Rough figures, taken from calculations and perturbed at random

{"formula": "monoclinic HfO2", "case": "La on Hf's site next to interstitial Li", "xc": "approximate HSE06", "energy released by the reaction La_Hf(-1) + Li_i(+1) → La_Hf–Li_i(0) [eV]": 0.44}
{"formula": "4H-SiC", "sg": "P63mc", "case": "complex of a Ge_Si substitution and substitutional Ge on the Si sublattice", "xc": "approximate HSE06", "binding energy (positive if they attract) (Fermi level at the valence band's top) [eV]": -0.09}
{"formula": "wurtzite AlN", "case": "substitutional germanium on the aluminum sublattice paired with an Y_Al substitution", "xc": "approximate HSE06", "charge-neutral pair binding energy [eV]": 0.27}
{"formula": "bixbyite Y2O3", "case": "complex of F replacing an O atom and a H interstitial", "xc": "approximate HSE06", "binding energy (positive if they attract) (F_O(0) + H_i(-1) → F_O–H_i(-1)) [eV]": 0.2}
{"formula": "α-quartz SiO2", "case": "Ag(i) in the +1 charge state", "xc": "approximate HSE06", "energy barrier for diffusion (excluding formation) (along [0 0 1]) [eV]": 0.14}
{"formula": "α-Al2O3", "case": "Ca_Al-Ca_Al pair", "xc": "approximate HSE06", "thermodynamic charge transition level (0/-1) from the valence band [eV]": 1.55}
{"formula": "bixbyite In2O3", "sg": "Ia-3", "case": "vacancy left by a missing O atom paired with the Sn-on-In substitution at nearest-neighbour distance", "xc": "approximate HSE06", "stabilization energy of the pair in Sn_In(+1) + v_O(+1) + e⁻ → Sn_In–v_O(+1) [eV]": -0.3}
{"formula": "monoclinic ZrO2", "sg": "P21/c", "case": "N_O-Ti_Zr pair", "xc": "approximate HSE06", "thermodynamic -1/-2 level above the valence band [eV]": 4.16}